# Values estimated by a neural network for real and hypothetical materials

At the ML-HSE06 level, Se on P's site in FeP4 in P21/c (remark: further charges may be stable) shows an acceptor level (0/-1) above Ev of 1.96 eV.